ML-r2SCAN with HSE06 band edges predicts that a vacant W site (Va_{W}) in WSrO4 (P-31c) (optimal growth conditions for forming the defect) (remark: further charges may be stable) has a defect formation enthalpy with the Fermi energy at midgap of 5.6 eV.